Estimates for ideal, clean interfaces

ML-predicted r²SCAN+rVV10 run on YRh2 (110) (Fd-3m) on top of titanium trialuminide (112) (I4/mmm) finished: work of separation = 3.9 J/m²
ML-predicted r²SCAN+rVV10 run on Ti3B4 (001) (Immm) on top of molybdenum dioxide (100) (P42/mnm) finished: work of separation = 2.8 J/m²